Learned estimates of DFT results for possibly hypothetical materials (not first-principles results).

Within ML-DFT-HSE06, the (0 0 1) face of La₃In₅Se₁₂ (P2₁/m, #11) (from the bulk band edges) is found to have an E_vac − E_VBM of 6.13 eV.
Within ML-r2SCAN+U, the (0001) surface of Sr3MnTa2O9 (P-3m1) (from the bulk band edges) is found to have an E_vac − E_VBM of 3.09 eV.
Within ML-DFT-HSE06, the (110) surface of Na2PoBr6 (Fm-3m) (from the bulk band edges) is found to have an E_vac − E_VBM of 7.31 eV.
Within ML-DFT-r2SCAN, the (1 0 1) face of Sr₄Mo₂O₆S₂·3H₂O (C2/c, #15) (from the bulk band edges) is found to have an E_vac − E_VBM of 4.30 eV.
Within ML-DFT-HSE06, the (1 0 2̄) face of La₃BiO₃ (C2/m, #12) (from the bulk band edges) is found to have an E_vac − E_VBM of 2.95 eV.
Within ML-DFT-r2SCAN, the (001) surface of Si(SO3)2 (P21/c) (from the bulk band edges) is found to have an E_vac − E_VBM of 8.81 eV.
Within ML-DFT-HSE06, the (010) surface of Gd2O3 (C2/m) (from the bulk band edges) is found to have an E_vac − E_VBM of 5.31 eV.
The (131) surface of SnSe (Amm2) (from the bulk band edges) was studied in ML-DFT-HSE06, where its E_vac − E_VBM equals 4.72 eV.
The (1 0 0) face of Sr(SeCN)₂ (C2/c, #15) (from the bulk band edges) was studied in ML-DFT-HSE06, where its E_vac − E_VBM equals 7.01 eV.
The (1 0 1) face of Cs₃VOF₅ (I4mm, #107) (from the bulk band edges) was studied in ML-DFT-r2SCAN, where its E_vac − E_VBM equals 3.38 eV.
The (0001) surface of ZrSeS (P-3m1) (from the bulk band edges) was studied in ML-DFT-HSE06, where its E_vac − E_VBM equals 6.35 eV.
The (213̄0) face of potassium hexafluorosilicate (P6₃mc, #186) (from the bulk band edges) was studied in ML-DFT-r2SCAN, where its E_vac − E_VBM equals 8.88 eV.
Within ML-DFT-HSE06, the (0 0 1) face of WSb₂O₆ (P1̄, #2) (from the bulk band edges) is found to have an E_vac − E_VBM of 7.50 eV.
The (010) surface of C12H16O4 (P-1) (from the bulk band edges) was studied in ML-DFT-r2SCAN, where its E_vac − E_VBM equals 5.68 eV.
The (101̄7) face of Mg₂FeOsO₆ (R3, #146) (from the bulk band edges) was studied in ML-r2SCAN+U, where its E_vac − E_VBM equals 6.02 eV.
The (101̄1) face of AgCSeO₃F₃ (R3̄, #148) (from the bulk band edges) was studied in ML-r2SCAN+rVV10, where its E_vac − E_VBM equals 6.45 eV.